Crystal & Space group & Case & Method & Remark & Result \\
\hline
strontium magnesium tetrafluoride (SrMgF4) & Cmc21 & point defect Fe_Mg, at the chemical potential limit most favorable to the defect & ML-r2SCAN with HSE06 band edges & further charges may be stable & defect formation energy at mid-gap -0.05 eV \\
Br1 Er1 O3 Sr2 & P4/nmm & (001) slab & ML-DFT-r2SCAN & 4f levels left out & VBM depth below vacuum 6.80 eV \\
Mg1 Os4 Sc4 Ti1 & P4/m & - & ML-DFT (LDA) & - & incompressibility 156 GPa \\
La2 Mn1 Sb4 & P-4m2 & (113) slab & ML-DFT-r2SCAN & - & surface energy per unit area 0.76 J/m^2 \\
Al1 Te8 V1 Zr3 & R3m & - & ML-r2SCAN+rVV10 & - & ω_p 1.11 eV \\
C2 Hf1 Nb2 & R-3m & - & ML-r2SCAN, quasi-harmonic to first order & - & direction-averaged linear expansion coefficient α_L(300 K) computed with the r2SCAN functional 4.9 ppm/°C \\
B1 H2 N1 & Pmma & - & ML-r2SCAN, quasi-harmonic to first order & - & direction-averaged linear expansion coefficient α_L(300 K) computed with the r2SCAN functional 15.9 ppm/°C \\
Li1 O6 P1 Pu1 & P-1 & migration of the Li vacancy, ion charge: 2, path: the easiest & ML-HSE06 on a learned potential's paths & - & migration barrier E_m 1.00 eV \\
amorphous SiO2/HfO2 with an oxide layer of 50% Na and 50% W & - & - & ML-DFT-r2SCAN & a learned potential made the glass; this method failed a lab check; the HfO2 is largely crystalline & ΔV_T -1.008 V \\
zinc pyrovanadate (Zn2V2O7) & C2/c & point defect Si_V, at the chemical potential limit most favorable to the defect & ML-r2SCAN with HSE06 band edges & further charges may be stable & defect formation energy at mid-gap 0.97 eV \\
Al1 Mg2 Mn1 Ni2 & C2 & (201) slab & ML-DFT-r2SCAN & - & surface energy per unit area 1.57 J/m^2 \\
Mg4Pd3Rh9 & Pm-3m & - & ML-DFT-r2SCAN & - & ρ(300 K) 20.0 uOhm cm \\
ScNi2B2 & I4/mmm & (114) surface & ML-DFT-r2SCAN & - & E_vac − E_F 4.00 eV \\
a-Si0.58Sr0.42O0.891N0.459 & - & - & ML-DFT-HSE06 & a learned potential made the glass & estimated energy gap including band tails 3.96 eV \\
largely disordered Ni3Hf–a-Al2O3 interface, with 4.5 O/nm² at the interface & - & - & ML-DFT-r2SCAN & a learned potential made the glass; this method failed a lab check & effective metal work function 4.19 eV \\
Ag4 Cu6 F15 & C2/m & - & ML-DFT-r2SCAN & - & incompressibility 61 GPa \\